ML-r2SCAN + spin-orbit coupling predicts that triclinic C7H7NS4W [P-1] has a k-linear spin-splitting coefficient of the valence band of 0.0000 eV Å.
ML-r2SCAN + spin-orbit coupling predicts that Sn2GaCl5 [P21/c] has a k-linear spin-splitting coefficient of the valence band of 0.0000 eV Å.
ML-r2SCAN + spin-orbit coupling gives monoclinic Be2Sn2As3P [C2] a k-linear spin-splitting coefficient of the valence band of 0.3146 eV Å.
ML-r2SCAN + spin-orbit coupling gives monoclinic Rb2CuZr2S6 [C2/m] a k-linear spin-splitting coefficient of the valence band of 0.0000 eV Å.
ML-r2SCAN + spin-orbit coupling predicts that triclinic Al7Ga10CuO26 [P-1] has a k-linear spin-splitting coefficient of the valence band of 0.0000 eV Å.
ML-r2SCAN + spin-orbit coupling gives KSrSc5O9 [P21/c] a k-linear spin-splitting coefficient of the valence band of 0.0000 eV Å.
ML-r2SCAN + spin-orbit coupling gives monoclinic BaCaY2S5 [P2_1/m] a k-linear spin-splitting coefficient of the valence band of 0.0000 eV Å.
ML-r2SCAN + spin-orbit coupling predicts that tetragonal Ba4TiP4 [P4_2/nmc] has a k-linear spin-splitting coefficient of the valence band of 0.0000 eV Å.